Surrogate-model predictions

* Cr5B3(001) on an YAg(100) substrate: ML-r2SCAN+rVV10 work of separation 3.59 J/m²
* VTc(110) on a Ba2ZrO4(110) substrate: ML-r2SCAN+rVV10 (remark: this method failed a lab check: work of separation) work of separation 1.63 J/m²
* Ca(001)/YF3(010): ML-r2SCAN+rVV10 (remark: this method failed a lab check: a work of adhesion's change between two substrates) work of separation 0.73 J/m²
* WB2(0001) on a RuO2(101) substrate: ML-r2SCAN+rVV10 work of separation 4.97 J/m²
* RuAl(100) on a FeAl3Si2(001) substrate: ML-r2SCAN+rVV10 work of separation 6.26 J/m²
* P63/mmc Ti2GaC(0001) on I41/amd MoB(001): ML-r2SCAN+rVV10 work of separation 5.28 J/m²
* Pt(001) on TiSi(001) (FeB structure): ML-r2SCAN+rVV10 (remark: this method has passed no lab check, and failed one on pairs that react) work of separation 4.97 J/m²
* YB4(110) on a Ni3N(11-21) substrate: ML-r2SCAN+rVV10 work of separation 3.78 J/m²
* Fm-3m Ag(111) on Pnnm Pd2B(101): ML-r2SCAN+rVV10 work of separation 2.39 J/m²
* TaGe2(0001) on a Pd4S(100) substrate: ML-r2SCAN+rVV10 work of separation 3.71 J/m²
* P4/mmm MnPd(101) on Pbam Ru5Si3(110): ML-r2SCAN+rVV10 work of separation 4.01 J/m²
* Ti3AlC(100) on a SrGa4(112) substrate: ML-r2SCAN+rVV10 work of separation 2.16 J/m²
* Au(111)/C-terminated W2C(110): ML-r2SCAN+rVV10 (remark: this method has passed no lab check, and failed one on pairs that react) work of separation 2.29 J/m²
* NbB(001) on an YCu5(11-21) substrate: ML-r2SCAN+rVV10 work of separation 3.66 J/m²
* P63mc MoN(10-11) on I4/mmm Pt2Si(112): ML-r2SCAN+rVV10 work of separation 2.69 J/m²
* P-3m1 Nd2O2Se(01-11) on Pm-3m SrTiO3(100): ML-r2SCAN+rVV10 work of separation 1.5 J/m²